monoclinic KBi(NH₃) (space group Cm, no. 8), (001) facet; ML-r²SCAN; γ_surf 0.1 J/m²
(021) monoclinic BeGeAsP surface (space group Cc, no. 9); ML-r²SCAN+rVV10; γ_surf 1.2 J/m²
(001) monoclinic Na₂Hg₂OsO₆ surface (space group C2/m, no. 12); ML-r²SCAN; γ_surf 0.3 J/m²
(221) cubic AgBiHg₄S₃ surface (space group P4̄3m, no. 215); ML-r²SCAN+rVV10; γ_surf 0.3 J/m²
(123̄2) rhombohedral Si₂SbP₇F₂₄ surface (space group R3m, no. 160); ML-r²SCAN+rVV10; γ_surf 0.1 J/m²
(110) cubic Pd₃Sc₂S₆ surface (space group Im3̄m, no. 229); ML-r²SCAN+rVV10; γ_surf 0.8 J/m²
(110) cubic Ge₃P₄ surface (space group P4̄3m, no. 215); ML-r²SCAN; γ_surf 0.7 J/m²
(001) orthorhombic Sc₄HfTe₂ surface (space group Cmcm, no. 63); ML-r²SCAN; γ_surf 0.9 J/m²
(102) tetragonal Ba₄GeSb₂ surface (space group I4̄2d, no. 122); ML-r²SCAN+rVV10; γ_surf 0.6 J/m²
(101̄1) trigonal LaMg₂Sn₂ surface (space group P3̄m1, no. 164); ML-GGA-PBEsol; γ_surf 0.6 J/m²
Hf2ZrC2 (space group R-3m), (01-18) surface; ML-r²SCAN; γ_surf 2.0 J/m²
Ga3AsP2O12 (space group Cm), (010) surface; ML-r²SCAN; γ_surf 1.0 J/m²
Ba3Tb9Al2Ga6Au4 (space group P4/mmm), (111) surface; ML-r²SCAN; γ_surf 1.0 J/m²
TaAu4Ni27 (space group Cmmm), (111) surface; ML-r²SCAN; γ_surf 2.0 J/m²
(131) orthorhombic FeAlGe₂ surface (space group Cmce, no. 64); ML-r²SCAN; γ_surf 1.1 J/m²
(010) orthorhombic CsNbWO₅F₂ surface (space group Pmn2₁, no. 31); ML-r²SCAN+rVV10; γ_surf 0.4 J/m²
(0001) hexagonal zirconium monocarbide surface (space group P6₃/mmc, no. 194); ML-GGA-PBEsol; γ_surf 2.4 J/m²
(331) cubic Cu₃Na surface (space group Fm3̄m, no. 225); ML-r²SCAN; γ_surf 0.7 J/m²
(112̄3) rhombohedral Ta₁₀Mn₂MoRu₄ surface (space group R3m, no. 160); ML-r²SCAN; γ_surf 3.1 J/m²
(100) monoclinic NaMn₂O₃(OH)₃ surface (space group P2, no. 3); ML-r²SCAN+rVV10; γ_surf 0.6 J/m²
(100) tetragonal CaPd₄Si₂ surface (space group P4₂/mnm, no. 136); ML-r²SCAN; γ_surf 1.4 J/m²
(112) orthorhombic MgLuAlO₄ surface (space group Cmcm, no. 63); ML-r²SCAN; γ_surf 1.5 J/m²
NiRhIrPt (space group P4mm), (110) surface; ML-r²SCAN; γ_surf 2.3 J/m²
(221) monoclinic HoAg₁₆In₁₅Se₁₆O₁₆ surface (space group C2, no. 5); ML-r²SCAN; γ_surf 0.5 J/m²